Estimates, from a fitted model

For each compound: ML-estimated enthalpy of formation [eV/atom]; ML-estimated melting point [K]; ML-estimated bulk modulus [GPa]; ML-estimated volume per atom [Å³ per atom]; ML-estimated thermal conductivity k [W/mK]
GeTl6S10, -0.29 706 24.3 26.3 0.52
Zr2Eu, -0.04 1439 48.6 28.5 10
CaC3, -0.01 1577 68 14.01 23
SeCl2, -0.34 349 9.8 28.8 1.4
HoLiBr4 (P2_1/c, no. 14), -2.04 845 20.0 28.6 0.70
Ta2Ba2O7, -3.31 1956 106 14.54 1.7
CdTi4 (P6_3/mmc, no. 194), -0.02 1554 101 18.00 13
In4La5, -0.56 1296 49.1 31.6 1.0